Hf6In4Te5Pt3Se6 (I4/mmm) was studied in ML-r²SCAN, where its predicted E_gap equals 0.00 eV. Within ML-r²SCAN, the BiSbO3 (101) surface (Pnnm) is found to have a specific surface energy of 0.20 J/m2.